Within ML-r2SCAN+rVV10 and r2SCAN, BiSbTe2S in R3m is found to have a largest longitudinal d of 13.4 pC/N.

Within ML-r2SCAN meta-GGA, CaSnO3 in P21/c is found to have a mean sound speed of 4.02 km/s.

Sr3Cr3NiSbPO13 in Amm2 (at 300 K) was studied in ML-r2SCAN+U, where its tunnelling percent of conductivity equals 29.7.

Within ML-r2SCAN meta-GGA, YB2P2 in I4/mcm is found to have a colour CIELAB (L*) of 64.2.